Estimated by a model fitted to DFT

At the ML-HSE06 level, an interstitial F atom immediately neighbouring one La atom in place of a host Ga atom in wurtzite GaN (P63mc) shows a neutral-state association energy of 0.85 eV.

At the estimated HSE06 level, a S_C substitution paired with an O_i interstitial in 3C-SiC shows a neutral-state association energy of 0.07 eV.

According to surrogate HSE06, Ge on C's site next to a vacancy of C in C (Fd-3m) has an energy lowering upon pairing, Ge_C(0) + v_C(-2) → Ge_C–v_C(-2) of 8.46 eV.

At the ML-estimated HSE06 level, an Al_Zr substitution paired with In replacing a Hf atom in Hf0.5Zr0.5O2 in hafnia's polar orthorhombic form, with Hf and Zr in alternate (001) planes shows a binding energy with pair and constituents neutral of 1.2 eV.

At the surrogate r2SCAN level, interstitial Sn atoms in charge state 0 in orthorhombic Si2N2O shows a kinetic barrier to long-range diffusion of 0.89 eV.

According to estimated r2SCAN, interstitial Bi diffusion in ZrO2 (P42/nmc) (tetragonal, charge +1) has a rate-limiting migration barrier of 1.37 eV.

At the estimated HSE06 level, Ga on Ti's site next to Zn on Ti's site in rutile TiO2 (remark: shallow levels aren't counted) shows a 0/-1 thermodynamic level (from VBM) of 0.5 eV.

At the estimated HSE06 level, the first-neighbour pair formed by a single Pd atom replacing Si and substitutional C on the Si site in silicon shows a reaction energy gain for C_Si(0) + Pd_Si(-1) → C_Si–Pd_Si(-1) of 0.52 eV.

At the ML-HSE06 level, Ge occupying one In site adjacent to N substituting for O in InGaZnO4 (P2/m) (an ordered alloy) shows an association energy for Ge_In(+1) + N_O(+5) → Ge_In–N_O(+6) of -1.23 eV.

According to surrogate HSE06, a single O vacancy as a nearest neighbour of B on the Hf sublattice in monoclinic HfO2 has a reaction energy gain for B_Hf(-2) + v_O(0) → B_Hf–v_O(-2) of 0.9 eV.

According to ML-HSE06, the Be_Al substitutional defect next to Be occupying one Al site in α-Al2O3 has a pair binding energy for a Fermi level at the conduction band's bottom of -0.5 eV.

At the ML-predicted HSE06 level, the nearest-neighbour pair of Ga occupying one W site and I occupying one S site in bulk 2H-WS2 shows a charge-conserving binding energy for Ga_W(-3) + I_S(+1) → Ga_W–I_S(-2) of 1.66 eV.